Crystal, Space group, Functional, "ε″ (interband, 2 eV)"
Y6Ga6Co4PdAu, P4mm, ML-r²SCAN, 18.9
ZnGa4CuAu2, P-3m1, ML-r²SCAN, 25.2
Ba2CaAl9, R-3m, ML-r²SCAN, 23.4
Y15Hf2Ga6Sb7, Pm, ML-r²SCAN+rVV10, 12.8
Sr3CaHg, Cm, ML-r²SCAN, 6.46
TiPdRhSn, F-43m, ML-r²SCAN, 16.4
BaIrAs, P213, ML-r²SCAN+rVV10, 15.3
Sr8Ca3Cu3P4Au, P-42m, ML-r²SCAN, 6.34
Mg7Al, I4/mmm, ML-r²SCAN, 9.8
Cu2RuO4, P2/m, ML-r²SCAN, 7.9
Si3InGa3, P63/mmc, ML-r²SCAN, 35.1
Mg3Zr12Ti, P4/mmm, ML-r²SCAN, 21.0